# Output of a DFT surrogate

compound; space group; system; theory; remark; result
Rb3KMo2O8; #164; O vacancy hopping, ion charge: -2, path: the easiest; ML-HSE06 on a learned potential's paths; -; diffusion barrier 0.42 eV
Ba2MgAu2(013) slab; #71; -; ML-r²SCAN; -; surface energy 0.52 J m-2
amorphous La0.33Zr0.33Ta0.25Si0.09O1.96; -; -; ML-r²SCAN+rVV10; a learned potential made the glass; Young's modulus 98 GPa
C12H8N2FeO4S8; #2; -; ML-r²SCAN+rVV10; -; bulk modulus 16.2 GPa
monoclinic MoTe2(001)/trigonal SnSe2(0001) interface; -; -; ML-r²SCAN+rVV10 with HSE06 band edges; this method failed a lab check; Φ_Bn 0.15 eV
NiSi2(111)/1L-h-BN junction; -; -; ML-r²SCAN+rVV10 with HSE06 band edges; this method failed a lab check; Φ_Bn 3.20 eV
amorphous Hf0.62Si0.24Zr0.14O2; -; -; ML-r²SCAN+rVV10; a learned potential made the glass; energy of formation -3.52 eV atom⁻¹
Fe(110) in contact with LiF(001); -; -; ML-r²SCAN+rVV10; this method failed a lab check; ideal work of separation 0.40 J m-2